Estimated by a model fitted to DFT

Compound	Symmetry	Case	Method	Result
MgO	Fm-3m	Ag on Mg's site next to Ge on Mg's site	ML-HSE	binding energy (positive if they attract) (Ag_Mg(0) + Ge_Mg(+2) → Ag_Mg–Ge_Mg(+2)) 0.23 eV
gallium(III) nitride (GaN)	-	complex of La at the Ga position and F at the N position	estimated HSE	binding energy (positive if they attract) (F_N(0) + La_Ga(0) → F_N–La_Ga(0)) 1.1 eV
silicon (Si)	-	complex of the Cr interstitial and a substitutional Bi dopant	ML-estimated HSE	binding energy (positive if they attract) (between neutral defects) 0.26 eV
3C-SiC	F-43m	Ga on C's site next to Sb on Si's site	estimated HSE	binding energy (positive if they attract) (between neutral defects) 1.77 eV
HfO2	Pca21	P on Hf's site next to interstitial H	estimated HSE	binding energy (positive if they attract) (between neutral defects) 3.75 eV
aluminum nitride (AlN)	-	complex of Fe at the Al position and B at the Al position	ML-predicted HSE	binding energy (positive if they attract) (B_Al(+1) + Fe_Al(0) → B_Al–Fe_Al(+1)) 0.32 eV
β-silicon nitride	P63/m	complex of P at the Si position and Li at the Si position	estimated HSE	binding energy (positive if they attract) (Fermi level at the valence band's top) 0.58 eV
hafnium orthosilicate (HfSiO4)	I41/amd	complex of Mg at the Si position and Cd at the Hf position	ML-estimated HSE	binding energy (positive if they attract) (between neutral defects) 1.28 eV
CuAu-I ordered GaInAs2	-	complex of N at the As position and B at the In position, modeled as an ordered alloy	estimated HSE	binding energy (positive if they attract) (B_In(0) + N_As(0) → B_In–N_As(0)) -0.52 eV
bixbyite indium(III) oxide	Ia-3	complex of Si at the In position and Be at the In position	ML-predicted HSE	binding energy (positive if they attract) (Fermi level at the conduction band's bottom) 0.64 eV
gallium(III) phosphide (GaP)	-	complex of Ti at the Ga position and Si at the Ga position	ML-estimated HSE	binding energy (positive if they attract) (between neutral defects) 0.77 eV
alpha-quartz silicon dioxide	P3221	complex of the Cu interstitial and the C interstitial	ML-HSE	binding energy (positive if they attract) (Fermi level at the valence band's top) -3 eV